Estimated by a model fitted to DFT

Within ML-predicted HSE06, a nearest-neighbor pair of Ta at an Y site and an Ag_Y substitution in bixbyite Y2O3 is found to have a binding energy of the pair in charge state +1 of 0.89 eV. A Sn_Si substitution paired with an extra, interstitial N atom in alpha-quartz SiO2 (P3221) was studied in ML-HSE06, where its fixed-charge binding energy for Sn_Si(0) + N_i(-1) → Sn_Si–N_i(-1) equals 0.67 eV. Within surrogate HSE06, the first-neighbour pair formed by interstitial H and interstitial Co in hafnon, HfSiO4 is found to have an association energy for Co_i(0) + H_i(-1) → Co_i–H_i(-1) of 0.48 eV. Within ML-predicted HSE06, the As_Si-Cu_i complex in 4H-SiC is found to have an energy released by the reaction As_Si(+1) + Cu_i(0) → As_Si–Cu_i(+1) of 0.18 eV. Within ML-HSE06, the Pt_Si-Co_i complex in silicon is found to have a binding energy of the complex formed via Pt_Si(-1) + Co_i(0) → Pt_Si–Co_i(-1) of 1.22 eV. The nearest-neighbour configuration of one Si atom in place of a host Zr atom and one W atom in place of a host Zr atom in monoclinic ZrO2 was studied in ML-HSE06, where its binding energy (positive if they attract) (Si_Zr(-2) + W_Zr(-1) → Si_Zr–W_Zr(-3)) equals -0.26 eV. Within ML-predicted HSE06, the Ti_In-Cr_i complex in cubic InP (F-43m) is found to have a binding energy associated with Ti_In(0) + Cr_i(0) → Ti_In–Cr_i(0) of 0.43 eV. Ca replacing an In atom next to substitutional Sn on the In sublattice in In0.5Ga0.5As, with In and Ga in alternate (001) planes (the real alloy is mostly random) was studied in ML-predicted HSE06, where its neutral binding energy equals 0.88 eV. Within ML-predicted HSE06, a nearest-neighbor pair of a V_O vacancy and niobium in place of one zinc atom in crystalline InGaZnO4, with Ga and Zn ordered in rows is found to have a binding energy when E_F lies at the valence band's top of -1.46 eV. Within surrogate HSE06, the C_Ga-O_i complex in wurtzite GaN is found to have a charge-neutral pair binding energy of 2.24 eV. A complex of Ga occupying one Ca site and a single P atom replacing F at nearest-neighbour separation in CaF2 (Fm-3m) was studied in estimated HSE06, where its pair binding energy (Ga_Ca(+1) + P_F(0) → Ga_Ca–P_F(+1)) equals 1.85 eV. The Mg_Ge-Be_i complex in diamond-cubic Ge (Fd-3m) was studied in surrogate HSE06, where its binding energy of the neutral pair equals 2.37 eV.